Machine-learning estimates for known or invented materials:

Calculations on Sr2PdRu3 [R-3m] with ML-r2SCAN yield a lowest bare plasma energy over all polarisations of 2.52 eV. Calculations on CdCr4O9 [P2/c] with ML-r2SCAN+U and PBEsol+U yield a clamped-ion polarisability of 27.1 Å³ per formula unit. Calculations on CrMgIrFe [F-43m] with ML-r2SCAN yield an ε2 at 5 eV excluding the intraband (Drude) term of 7.57. Calculations on RbUTaS6 [Pccn] with ML-r2SCAN+rVV10 yield a predicted direct gap Eg,dir with spin-orbit coupling included of 0.71 eV. Calculations on Sc8As3PS3 [R-3m] with ML-r2SCAN yield a Debye temperature of 469 K. With ML-r2SCAN, we obtain for Sc5Ir6Ga [Immm] a worst-axis ρ0λ of 79 ×10⁻¹⁶ Ω m². Calculations on CsNaCdP2O7 [Pmc21] with ML-r2SCAN yield a bulk modulus of 45 GPa. With ML-r2SCAN, we obtain for Ba5Si2P6 [P2_12_12_1] a predicted volumetric deformation potential of the energy gap of 0.36 eV. With ML-r2SCAN+rVV10, we obtain for non-crystalline Sb34Se66 (remark: a learned potential made the glass) an average nearest-neighbor bond length of 2.626 Å. Calculations on La2Pt4RhSb3 [P-4m2] with ML-r2SCAN yield a minimum plasma frequency of 1.95 eV. Calculations on NaSiGa [P-62m] with ML-r2SCAN yield a Debye temp. (from avg. phonon frequency) of 354 K. Calculations on C2H4N8O2Tl2 [P2_1/c] with ML-r2SCAN+rVV10 yield a predicted lowest direct bandgap of 3.50 eV. With ML-r2SCAN+rVV10, we obtain for ZnGeAsP [Cc] an electron DOS effective mass of 0.32 m0. With ML-r2SCAN, we obtain for Ca2Sc6InAu6 [Imm2] an ε2 at 0.5 eV excluding the intraband (Drude) term of 61. Calculations on MgGe2O2F6 [P1] with ML-r2SCAN+U shifted to the HSE06 gap yield a predicted E_onset − Eg of 0.255 eV. With ML-r2SCAN, we obtain for Sn3SiO5 [P2_1] a maximum longitudinal piezoelectric strain constant of 8.5 pC/N. Calculations on Sr2RhGe [R3m] with ML-r2SCAN+rVV10 yield a L* of 75.7. With ML-PBEsol, we obtain for Co6ZnB6 [Cmmm] a Fermi-level density of states of 0.443 per eV per atom. Calculations on LuSc3Mo4As4C4 [P3m1] with ML-r2SCAN yield a Fermi-level density of states of 0.232 per eV per atom. Calculations on Ca2ZrCu6Te7 [I-42m] with ML-r2SCAN yield a maximum energy harvesting figure of merit of 0.18 GPa. With ML-r2SCAN, we obtain for Fe31WO32 [I4mm] a highest magnetic moment on any atom of 3.51 μB. With ML-r2SCAN, we obtain for Ba3CdMg4F16 [R-3c] a highest long-wavelength LO phonon frequency ωLO of 558 cm-1. With ML-r2SCAN+rVV10, we obtain for KNpAs2 [R-3m] an energy offset between the first and second valence bands of 0.087 eV. With ML-r2SCAN, we obtain for NaNdP4O12 [Pbca] a hole DOS effective mass of 12.8 m0.